1. Rh2Zr2O7 (Fd-3m), I_{i} defect: ML-r2SCAN, against HSE06's band edges distance of the deepest charge transition level from the closer band edge 1.17 eV